| Formula | Symmetry | Functional | Remark | Result |
|---|---|---|---|---|
| Y₂NiSiO₆ | P2₁2₁2 | ML-r2SCAN+U | without LO-TO splitting | highest optical phonon frequency at Γ 891 cm^-1 |
| CoSi₂/CdZnTe₂ (001) | - | ML-DFT (r2SCAN) | - | interface energy per unit area 1.55 J/m² |